BaHf0.75Ge0.25O3/PbZr0.5Ti0.5O3 heterojunction on a (001) BaHf0.75Ge0.25O3 substrate by an ML model of a dielectric-dependent hybrid with spin–orbit coupling (remark: this method failed a lab check) -> valence band offset (BaHf0.75Ge0.25O3 relative to PbZr0.5Ti0.5O3) -1.15 eV
β-Al1.5Ga0.5O3/β-Ga2O3 on β-Ga2O3(010) by an ML model of a dielectric-dependent hybrid with spin–orbit coupling (remark: this method failed a lab check) -> valence band offset (β-Al1.5Ga0.5O3 relative to β-Ga2O3) -0.12 eV